{"formula": "tetragonal C12A7 (Ca₁₂Al₁₄O₃₃)", "sg": "No. 82", "case": "H interstitial", "xc": "an ML model of the study of a defect (r²SCAN, against HSE06's band edges)", "remark": "further charges may be stable", "E_form (mid-gap Fermi level, growth conditions favoring the defect) [eV]": 0.26}